Properties predicted by machine learning for known or invented materials (not calculations).

Calculations on Gd₂H₅I [Fdd2, no. 43] with ML-r²SCAN yield an electronic permittivity by r2SCAN of 6.4.
With ML-r2SCAN+rVV10 with HSE06 band edges, we obtain for the triclinic In₄Sn₃O₁₂(001)/cubic SrTiO₃(110) heterojunction a valence offset (film less substrate) of -0.8 eV.
With ML-r2SCAN+rVV10, we obtain for Bi₄Te₇V [P3̄m1, no. 164] a hole mass of 2.0 m_e.
Calculations on cubic Laves phase YRh₂(110)/B2 YbIn(110) with ML-r2SCAN+rVV10 (remark: this method failed a lab check) yield a work of separation of 3.0 J/m².